compound & space group & functional & α_V/3 at 300 K (r2SCAN) [ppm/K] \\
\hline
tetragonal intermetallic BaMgSn & P4/nmm & ML-r2SCAN, quasi-harmonic to first order & 16 \\